Surrogate-model predictions for materials that may not exist

Calculations on Ge28As43Te29 glass with ML-r2SCAN (remark: a learned potential made the glass) yield a static dielectric constant ε_0 of 21.
With ML-r2SCAN, we obtain for Si0.51Al0.49O1.481N0.183 glass (remark: a learned potential made the glass) a static dielectric constant ε_0 of 6.4.